Crystal & Symmetry & Method & Result \\
\hline
Ag3Ga3Sc6Zr8Mg4 & P4/mmm, no. 123 & ML-r²SCAN & estimated band gap 0.00 eV \\
InMg2AgSe4 & I-42m, no. 121 & ML-r2SCAN+rVV10 and HSE06 & static permittivity 7.8 \\